Properties predicted by machine learning for possibly hypothetical materials (not simulated directly).

- AgMg (110)/Ta-terminated TaN (10−12) (tungsten carbide structure) interface: ML-r²SCAN+rVV10 (remark: this method failed a lab check) work of separation 2.69 J/m²
- Ba (110)/BiOCl (001) (matlockite structure) interface: ML-r²SCAN+rVV10 (remark: this method failed a lab check) work of separation 1.12 J/m²
- Co(0001) on TiO2(110) (rutile structure): ML-r²SCAN+rVV10 (remark: this method failed a lab check) work of separation 1.41 J/m²
- Ir (001)/BP (110) (zinc blende structure) interface: ML-r²SCAN+rVV10 (remark: this method failed a lab check) work of separation 4.05 J/m²